Machine-learning estimates, not calculations

crystal; functional; remark; W_sep [J m⁻²]
Cmc2₁ Ge₂ON₂(110)/P3̄m1 Tm₂O₂S(011̄1) stack; ML-estimated r2SCAN+rVV10; -; 1.5
Ni(111) on TaC(001); ML-estimated r2SCAN+rVV10; this method has passed no lab check, and failed one on pairs that react; 3.3
P2₁/c BaO₂H₂(001)/I4/mcm CsN₃(100) stack; ML-estimated r2SCAN+rVV10; -; 0.5
Fm3̄m Co₂FeAl(110)/I4/mmm Y₂BiO₂(103) stack; ML-estimated r2SCAN+rVV10; -; 1.8